At the ML-HSE level, V(As) in AlAsGeSr2 (space group P21/m, no. 11) (remark: further charges may be stable) shows a (0/+1) CTL above the VBM of 0.64 eV.
According to ML-r2SCAN with HSE06 band edges, Pd on Al's site in Al2SiSe (space group I-42d) (remark: further charges may be stable) has a (0/+1) CTL above the VBM of 0.36 eV.
According to ML-r2SCAN with HSE06 band edges, H(i) in lanthanum orthovanadate (LaVO4) (space group I41/amd, no. 141) (remark: further charges may be stable) has a (0/+1) CTL above the VBM of 3.45 eV.
According to ML-HSE, H(i) in dipotassium tritelluride (K2Te3) (space group Cmc21, no. 36) (remark: further charges may be stable) has a (0/+1) CTL above the VBM of 0.78 eV.
At the ML-HSE level, Sb(Ge) in ordered Mg0.5Zn0.5GeP2 (space group I-4, no. 82) (remark: further charges may be stable) shows a (0/+1) CTL above the VBM of 1.66 eV.
At the ML-HSE level, C(i) in C4Sc4Si (space group P63mc, no. 186) (remark: further charges may be stable) shows a (0/+1) CTL above the VBM of 0.58 eV.
According to ML-HSE, I on Se's site in CdInPSe (space group R3m) (remark: further charges may be stable) has a (0/+1) CTL above the VBM of 1.35 eV.
At the ML-HSE level, Eu on Cu's site in Cu2AlBSe4 (space group I-4) (remark: further charges may be stable) shows a (0/+1) CTL above the VBM of 2.34 eV.
At the ML-HSE level, N(C) in B2C2Mg (space group Cmce, no. 64) (remark: further charges may be stable) shows a (0/+1) CTL above the VBM of 1.79 eV.
According to ML-HSE, Sb(Cd) in ordered CdTe0.875Se0.125 (space group F-43m, no. 216) (remark: further charges may be stable) has a (0/+1) CTL above the VBM of 1.30 eV.
According to ML-DD-RSH-CAM, Nb(Ti) in zinc metatitanate (ZnTiO3) (space group R-3, no. 148) (remark: further charges may be stable) has a (0/+1) CTL above the VBM of 4.64 eV.
At the ML-r2SCAN with HSE06 band edges level, Bi(Ti) in lead(II) titanate (PbTiO3) (space group I4/m, no. 87) (remark: further charges may be stable) shows a (0/+1) CTL above the VBM of 1.83 eV.